Neural-network predictions for materials that may not exist (not simulated directly)

ML-r2SCAN+rVV10 with HSE06 band edges predicts that SrCl₂(110) (Fm3̄m)/MoSe₂(0001) (P6₃/mmc) has a valence band discontinuity ΔEv (positive if higher in SrCl₂) of -1.97 eV.
ML-r2SCAN+rVV10 with HSE06 band edges gives Pnma NaMgF3(001) on F-43m ZnSe(111)B, fit 2 a valence band discontinuity ΔEv (positive if higher in NaMgF₃) of -4.92 eV.
ML-r2SCAN+rVV10 with HSE06 band edges predicts that ZnGeAs₂(101) (I4̄2d)/Bi₂MoO₆(120) (Pca2₁) has a valence band discontinuity ΔEv (positive if higher in ZnGeAs₂) of 2.59 eV.
ML-r2SCAN+rVV10 with HSE06 band edges gives Fd-3m La2Hf2O7(110) on I-42d CuInSe2(110) a valence band discontinuity ΔEv (positive if higher in La₂Hf₂O₇) of -2.37 eV.